Estimates for ideal, clean interfaces

tetragonal Pb2ZrTiO6 (110) [perovskite (100)]/NaCl-type NdN (100) interface by estimated r2SCAN+rVV10 -> separation work 1.7 J/m2
interface between Sr (001) and NiSi (111) by estimated r2SCAN+rVV10 (remark: this method has passed no lab check, and failed one on pairs that react) -> ideal work of separation (W_sep) 1.9 J/m2